CuIn2S4 is known to have a room-temperature ML-estimated forbidden gap of 1.37 eV.
The ML-estimated band gap of Al0.1In0.9SnSbSe is usually quoted as 0.70 electron volts.
The ML-estimated energy gap of BaIn1.9SiBi0.1S6 (room temperature) is 2.9 eV.
The ML-estimated band gap exhibited by ZnGa2Se2S2 is 2.9 electron volts.
Using K3TbAs2O8? Its ML-estimated band-gap energy is 5.46 electronvolts.
Update: Na0.1Zn0.8Ge1.2Ga0.9N3 ML-estimated band gap energy is 3.0 eV.